crystal	symmetry	theory	result
NiRh2IrAl4	R-3m	ML-r2SCAN	plasma frequency 4.7 eV
Lu4MgSi8Mo6	Pnma	ML-r2SCAN	plasma frequency 1.7 eV
Hf4NiIr	I422	ML-r2SCAN	plasma frequency 2.7 eV
Y3ScBi9C3	Cm	ML-r2SCAN, from the Fermi surface	average plasma frequency ωp 3.8 eV
Na2Y7B12	R3m	ML-r2SCAN	plasma frequency 2.8 eV
Sr12Ca8U3SnSe20	F-43m	ML-r2SCAN	plasma frequency 0.5 eV
CaSc2Mg9	R-3m	ML-r2SCAN	plasma frequency 3.9 eV
NdMn3AlGe3	C2/c	ML-r2SCAN	plasma frequency 1.6 eV